# Properties predicted by machine learning for known or invented materials

[ML-r2SCAN with HSE06 band edges] IrSn2 on Si(001), with segregated Pd (remark: this method failed a lab check): electron barrier = 0.7 eV
[ML-r2SCAN with HSE06 band edges] ZnO(000-1)–LaPb3 interface (remark: this method failed a lab check): electron barrier = 0.3 eV